Approximate values from a learned model for known or invented materials (not simulated directly):

When amorphous Fe28B26Co36Ta10 is calculated with ML-r2SCAN (remark: a learned potential made the glass), the formation energy is -0.05 eV/atom.
We ran ML-r²SCAN+rVV10 on C73Si19N8 glass (1.830 g/cm3) (remark: a learned potential made the glass) and found that its formation energy is 0.45 eV/atom.
We ran ML-r²SCAN+rVV10 on amorphous Y43H17Si25Ta15 at 2.266 g/cm³ (remark: a learned potential made the glass) and found that its formation energy is -0.39 eV/atom.
When amorphous B60Al31H9 at 1.886 g/cm³ is calculated with ML-r²SCAN+rVV10 (remark: a learned potential made the glass), the formation energy is 0.12 eV/atom.
When Ge15Se58Te27 glass is calculated with ML-r²SCAN+rVV10 (remark: a learned potential made the glass), the formation energy is -0.04 eV/atom.
When non-crystalline Si24Ge9Ga34In33 is calculated with ML-r²SCAN+rVV10 (remark: a learned potential made the glass), the formation energy is 0.12 eV/atom.
When 62.6HfO2-22.7In2O3-14.7TiO2 glass (mol%) is calculated with ML-r²SCAN+rVV10 (remark: a learned potential made the glass), the formation energy is -3.06 eV/atom.
When Ge48Se36Te16 glass is calculated with ML-r²SCAN+rVV10 (remark: a learned potential made the glass), the formation energy is -0.06 eV/atom.